# Estimates from a network trained on simulations (not first-principles results)

Calculations on SiO2/HfO2 (amorphous, oxide dipole layer with P/Tl = 50/50, P + Tl dose: 10.9×10¹⁴ atoms/cm²) with ML-DFT (r2SCAN) (remark: a learned potential made the glass; this method failed a lab check; the HfO2 is largely crystalline) yield a ΔVt of -0.95 V.
Calculations on rhombohedral ZnZrF6 (R-3) with ML-r²SCAN+rVV10 yield an average electron effective mass of 6 mₑ.
With ML-r²SCAN+D3, we obtain for Y16As17S67 glass (at.%) (remark: a learned potential made the glass) a predicted energy gap excluding band tails of 2.1 eV.
With ML-r²SCAN+rVV10 with HSE06 band edges, we obtain for L12 ScRh3 (100) on a tetragonal SnO2 (100) substrate, fit 3 (remark: this method failed a lab check) an n-type barrier height of -0.4 eV.
Calculations on orthorhombic BaLa2S4 (Pnma) with ML-DFT (r2SCAN) yield a predicted energy gap of 2.2 eV.
With ML-hybrid DFT (HSE06), we obtain for monoclinic ThBr3Cl (C2/m) an electronic contribution to the dielectric constant of 3.8.
Calculations on Sn0.71La0.2Hf0.09O0.82N0.72 glass with ML-r²SCAN with HSE06's shift (remark: a learned potential made the glass; this method failed a lab check) yield a predicted Tauc-plot optical bandgap of 2.3 eV.
Calculations on a largely disordered Al3Ir electrode on amorphous SiO2 with ML-DFT (r2SCAN) (remark: a learned potential made the glass; this method failed a lab check) yield a Φm,eff of 3.8 eV.
Calculations on monoclinic Ti2Fe3AgSe2O15 (Pm) with ML-r²SCAN+U yield a predicted energy gap of 1.4 eV.
With ML-r²SCAN+rVV10, we obtain for a (010)-oriented surface of orthorhombic Ba7RaC8O24 (Aem2) a VBM depth below vacuum of 5.1 eV.
With ML-DFT (r2SCAN), we obtain for tetragonal Ag4Au4Al (I4/mmm) an intrinsic resistivity at 300 K of 6 μΩ cm.
With ML-HSE06 + SOC, we obtain for InSb0.0625As0.9375/Al0.5625In0.4375As, pseudomorphic on InP(001) (remark: this method failed a lab check) a conduction band offset ΔEc (positive if lower in InAs0.9375Sb0.0625) of 0.8 eV.
Calculations on triclinic Ca4Y2BeSn2O12 (P1) with ML-DFT (r2SCAN) yield a bulk modulus B0 of 141 GPa.
With ML-DFT (r2SCAN), we obtain for triclinic Tb2Sc6RuPb2O19 (P-1) (remark: without LO-TO splitting) a highest optical phonon frequency at Γ of 704 cm^-1.
Calculations on (SiO2)0.805(Al2O3)0.149(TiO2)0.046 glass with ML-DFT (r2SCAN) (remark: a learned potential made the glass) yield a predicted gap with tail states of 3.5 eV.
With ML-r²SCAN+rVV10 with HSE06 band edges, we obtain for V_Zn in monoclinic C14H14O7Zn (P21) (remark: further charges may be stable) an acceptor ionization energy (0/-1) of 1.9 eV.
With ML-rev-vdW-DF2, we obtain for trigonal CaRuOSe2 (P32) a ΔEf of -1.3 eV/atom.
Calculations on V_P in hexagonal Sr5P8 (P6322) with ML-r²SCAN with HSE06 band edges (remark: further charges may be stable) yield a trap level Et − Ev (+1/0) of 1.7 eV.
Calculations on orthorhombic Mg5InCu6 (Immm) with ML-DFT (r2SCAN) yield a bulk modulus B0 of 82 GPa.
With ML-r²SCAN+rVV10, we obtain for BaSbS (C2) a ΔEf of -1.5 eV/atom.
Calculations on MgPt6Bi5 (C2/m) with ML-DFT (r2SCAN) yield a predicted energy gap of 0.0 eV.
With ML-DFT (r2SCAN), we obtain for (GeO2)0.795(Al2O3)0.151(Y2O3)0.054 glass (remark: a learned potential made the glass) a predicted gap with tail states of 3.7 eV.
With ML-DFT (r2SCAN), we obtain for (SiO2)0.639(B2O3)0.15(Y2O3)0.109(La2O3)0.102 glass (remark: a learned potential made the glass) an ε(0) of 9.
Calculations on a (100)-oriented surface of orthorhombic CaTa2O6 (Pnma) (from the bulk band edges) with ML-hybrid DFT (HSE06) yield a VBM depth below vacuum of 8.4 eV.